Surrogate-model predictions

## tetragonal Ti5Te4(100)/hexagonal Cd(0001) junction
ML-r²SCAN+rVV10 results
work of separation: 0.41 J/m²

## Nb(110) coating on B-terminated TaB2(0001)
ML-r²SCAN+rVV10 results
remark: this method has passed no lab check, and failed one on pairs that react
work of separation: 5.81 J/m²

## cubic PdCu3(110)/fcc Ni(111) junction
ML-r²SCAN+rVV10 results
work of separation: 3.29 J/m²

## Im-3m Mo(111) on Pm-3n Nb3Sn(100)
ML-r²SCAN+rVV10 results
work of separation: 4.77 J/m²